Predictions of a model fitted to DFT for possibly hypothetical materials:

germanium titanium hafnium oxide glass (Ge0.45Ti0.42Hf0.13O2); ML-r²SCAN (remark: a learned potential made the glass); static dielectric constant ε0: 13.4
two-layer CrO2H2; ML-r2SCAN+rVV10 (remark: this method failed a lab check); W_sep: 0.701 J/m2
strontium titanium gallium oxide glass (Ti/(Sr+Ti+Ga) = 0.41, Ga/(Sr+Ti+Ga) = 0.16); ML-r²SCAN (remark: a learned potential made the glass); form. energy: -3.04 eV/atom
CaPd5Ga2 (Immm); ML-r²SCAN; predicted energy band gap: 0.00 eV
1L-SnS2 contacted by PdTe2; ML-r2SCAN+rVV10; unrelaxed work of separation W_sep: 0.24 J/m2
Cs2Mn7Fe4O20(OH)2 (P-1); ML-r2SCAN+U; bulk modulus B0: 101 GPa
BiNb4As3O16 (P1, no. 1); ML-r²SCAN; r2SCAN-calculated ε_inf: 5.12
Sc3Sn3TeC (C2/m), (001) surface; ML-RPBE; RPBE adsorption energy of N: 0.37 eV
amorphous Al69Hf31 oxynitride with 23% N; ML-r2SCAN+rVV10 (remark: a learned potential made the glass); energy of formation from the elements: -2.90 eV/atom
La2MnSi2Rh (P4/nmm); ML-r²SCAN; ωp: 1.87 eV
BaCd2As6 (barium cadmium arsenide) (I-4, no. 82); ML-r²SCAN; mean linear CTE at 300 K: 12.0 ppm/K
Sr3Mn4GePtS10 (P21); an ML model of a calculation of effective masses (r2SCAN on HSE06's structure, without spin-orbit coupling); ⟨mh*⟩: 5.8 m_0